Surrogate-model predictions

m-HfO2, 1NN complex of In at a site normally held by Hf with a single Hf vacancy
functional: ML-predicted HSE06
energy gain upon In_Hf(0) + v_Hf(+1) → In_Hf–v_Hf(+1): 0.71 eV

3C-SiC, Be at a Si site beside a B_C substitution
functional: ML-HSE06
remark: shallow levels aren't counted
distance of the +3/+2 level below the conduction band: 2 eV